# Estimates from a network trained on simulations for possibly hypothetical materials

At the ML-r²SCAN level, Pd2MoFe12Zn4Tb [Cmmm] (remark: 4f levels left out) shows an estimated band gap of 0.00 eV. According to ML-r²SCAN with HSE06 band edges, the As_Zn defect in Be2ZnN2 [P-3m1] (remark: further charges may be stable) has a transition level above valence band (+1/0) of 2.83 eV.